- monoclinic MgNa6C3O10 (space group P21), Na self-interstitial (Na(i)), in the growth that favours it most: ML-r2SCAN with HSE06 band edges (remark: further charges may be stable) defect formation energy at mid-gap 0.9 eV